Surrogate-model predictions

Task: estimate the ML-estimated HSE06 result for an arsenic atom occupying an indium site next to zinc substituting for indium in zinc-blende InP.
Answer: binding energy (positive if they attract) (between neutral defects) 1.24 eV

Task: estimate the ML-estimated HSE06 result for N occupying one Ge site and the F interstitial on neighbouring sites in diamond-cubic Ge (Fd-3m).
Answer: binding energy associated with N_Ge(-1) + F_i(-1) → N_Ge–F_i(-2) 0.31 eV

Task: estimate the ML-estimated HSE06 result for the Ba_Al-P_O complex in alpha-Al2O3 (R-3c).
Answer: pair binding energy at total charge +2 3.88 eV

Q: What does ML-estimated HSE06 give for a nearest-neighbor pair of tungsten replacing a hafnium atom and manganese replacing a hafnium atom in monoclinic HfO2 (P21/c) (remark: shallow levels aren't counted)?
A: The transition level for -3/-4 relative to the VBM is 5.57 eV.

Task: estimate the ML-estimated HSE06 result for an extra Mn atom between lattice sites adjacent to substitutional Pd on the Si site in diamond cubic Si (Fd-3m).
Answer: charge-conserving binding energy for Pd_Si(-1) + Mn_i(0) → Pd_Si–Mn_i(-1) 1.43 eV

Q: What does ML-estimated HSE06 give for the Se_O-Si_Ga complex in beta-Ga2O3 (C2/m)?
A: The binding energy for Se_O(+4) + Si_Ga(+1) + h⁺ → Se_O–Si_Ga(+6) is -1.69 eV.

Task: estimate the estimated HSE06 result for substitutional Al on the In sublattice next to a P atom occupying an In site in CuAu-type InGaAs2 (an ordered alloy) (remark: shallow levels aren't counted).
Answer: position of the +2/+1 level above the VBM 0.44 eV

Task: estimate the ML-estimated HSE06 result for the 1NN complex of an interstitial H atom with S substituting for O in wurtzite BeO (remark: shallow levels aren't counted).
Answer: +1/-1 ionization level above the VBM 5.68 eV